Estimated by a model fitted to DFT

1. tetragonal copper dialuminide (110) grown on cubic ZrIr$_3$(111): estimated r²SCAN+rVV10 work of separation (WoS) 4.62 J m⁻²
2. orthorhombic Ru$_4$Si$_3$(010) grown on hexagonal gallium nitride (11$\bar{2}$0): estimated r²SCAN+rVV10 (remark: this method failed a lab check: work of separation) work of separation (WoS) 2.17 J m⁻²
3. C49 zirconium disilicide (001) grown on trigonal SrMg$_2$Bi$_2$(10$\bar{1}$1): estimated r²SCAN+rVV10 (remark: this method failed a lab check: work of separation) work of separation (WoS) 0.93 J m⁻²
4. cubic antiperovskite Sr$_3$BiN(100) grown on cubic praseodymium nitride (100): estimated r²SCAN+rVV10 work of separation (WoS) 0.92 J m⁻²
5. tetragonal PdHg(111) grown on cubic strontium telluride (100): estimated r²SCAN+rVV10 (remark: this method failed a lab check: work of separation) work of separation (WoS) 1.1 J m⁻²
6. tetragonal molybdenum monoboride (001) grown on face-centered cubic gold(110): estimated r²SCAN+rVV10 work of separation (WoS) 2.58 J m⁻²
7. orthorhombic copper germanide (100) grown on cubic zinc selenide (110): estimated r²SCAN+rVV10 (remark: this method failed a lab check: work of separation) work of separation (WoS) 0.66 J m⁻²
8. trigonal AgScSe$_2$(10$\bar{1}$2) grown on orthorhombic molybdenum trioxide (100): estimated r²SCAN+rVV10 work of separation (WoS) 0.62 J m⁻²
9. I41/amd GdVO4(110) on P63mc ZnO(10-10): estimated r²SCAN+rVV10 work of separation (WoS) 0.96 J m⁻²
10. orthorhombic YGe(010) grown on orthorhombic Ta$_5$B$_6$(010): estimated r²SCAN+rVV10 work of separation (WoS) 3.49 J m⁻²
11. P63/mmc C(0001) on Pbam Ca2SnO4(010): estimated r²SCAN+rVV10 (remark: this method failed a lab check: work of separation) work of separation (WoS) 0.38 J m⁻²
12. rhombohedral LiPb(01$\bar{1}$2) grown on cubic manganese sulfide (100): estimated r²SCAN+rVV10 (remark: this method failed a lab check: work of separation) work of separation (WoS) 0.77 J m⁻²
13. Fm-3m Fe3Al(110) on P4/nmm Bi2OS2(001): estimated r²SCAN+rVV10 (remark: this method failed a lab check: work of separation) work of separation (WoS) 2.09 J m⁻²
14. Pm-3m ThRh3(111) on Cmcm YSi(010): estimated r²SCAN+rVV10 work of separation (WoS) 2.82 J m⁻²
15. orthorhombic scandium digermanide (010) grown on cubic Co$_2$MnSi(211): estimated r²SCAN+rVV10 work of separation (WoS) 3.39 J m⁻²
16. rhombohedral molybdenum diboride (01$\bar{1}$2) grown on 4H-CdBr$_2$(0001) [4H polytype]: estimated r²SCAN+rVV10 (remark: this method failed a lab check: work of separation) work of separation (WoS) 0.65 J m⁻²